Approximate values from a learned model for possibly hypothetical materials (not calculations)

1. manganese dioxide [Pnma]: ML-r2SCAN, quasi-harmonic to first order r²SCAN orientation-averaged coefficient of linear thermal expansion at 300 K 5.2 ppm/K
2. Ca8Hf4Ti28C5N35 [Immm]: ML-r2SCAN, quasi-harmonic to first order r²SCAN orientation-averaged coefficient of linear thermal expansion at 300 K 7.9 ppm/K
3. Ca3Al3SbSi2O14 [P321]: ML-r²SCAN αV/3 at 300 K 7.2 ppm/K
4. ScCoB4 [Pbam]: ML-r2SCAN, quasi-harmonic to first order r²SCAN orientation-averaged coefficient of linear thermal expansion at 300 K 6.7 ppm/K